Surrogate-model predictions

{"compound": "monoclinic HfO2", "system": "complex of the Te-on-O substitution and La at a site normally held by Hf at nearest-neighbour separation", "method": "ML-predicted HSE06", "pair binding energy at total charge +1 [eV]": 1.19}
{"compound": "β-Si3N4", "system": "first-neighbour pair formed by Fe at a site normally held by Si and an interstitial C atom", "method": "ML-HSE06", "binding energy (positive if they attract) (Fe_Si(0) + C_i(+1) → Fe_Si–C_i(+1)) [eV]": 1.85}
{"compound": "wurtzite ZnO", "system": "Ta_Zn-V_O complex", "method": "estimated HSE06", "stabilization energy of the pair in Ta_Zn(+3) + v_O(+2) → Ta_Zn–v_O(+5) [eV]": -2.39}
{"compound": "InGaZnO4", "space_group": "P2/m", "system": "P on the O sublattice adjacent to substitutional Ca on the Zn site, an ordered alloy", "method": "surrogate HSE06", "binding energy (Fermi level at the conduction band's bottom) [eV]": -0.24}
{"compound": "SiC", "system": "Mn in interstitial configuration carrying total charge -1, 4H", "method": "ML-predicted HSE06", "migration barrier [eV]": 2.4}
{"compound": "corundum (Al2O3)", "system": "copper in place of one aluminum atom paired with a hydrogen interstitial", "method": "ML-HSE06", "energy released by the reaction Cu_Al(-2) + H_i(+1) → Cu_Al–H_i(-1) [eV]": 1.89}
{"compound": "beta-Ga2O3", "space_group": "C2/m", "system": "Ag on Ga's site next to Sb on Ga's site", "method": "estimated HSE06", "binding energy (positive if they attract) (Ag_Ga(-1) + Sb_Ga(+2) → Ag_Ga–Sb_Ga(+1)) [eV]": 1.02}
{"compound": "ZnS", "system": "W(i) with charge +4, zinc-blende", "method": "ML-predicted HSE06", "migration enthalpy [eV]": 1.63}
{"compound": "ZrO2", "space_group": "P42/nmc", "system": "-4 state of Mn on the Zr site paired with a Zr vacancy, tetragonal", "method": "surrogate r2SCAN", "diffusion barrier [eV]": 2.92}
{"compound": "wurtzite AlN", "system": "single As atom replacing N immediately neighbouring Li at a site normally held by Al", "method": "ML-estimated HSE06", "pair binding energy at total charge -1 [eV]": 1.8}
{"compound": "GaSb", "system": "Mo interstitial in the +2 charge state, zinc-blende", "method": "ML-predicted HSE06", "migration enthalpy [eV]": 1.23}
{"compound": "c-Si", "system": "C_Si-Fe_Si complex", "method": "ML-estimated HSE06", "remark": "shallow levels aren't counted", "transition level above valence band (+1/0) [eV]": 0.21}